Y2O2S in P-3m1 by ML-DFT (r2SCAN) => polaron effective mass mp* (holes) 2.15 m_0
Ti3Sm4Si3O18 in P2_1/c by ML-DFT (r2SCAN) => polaron effective mass mp* (holes) 14.3 m_0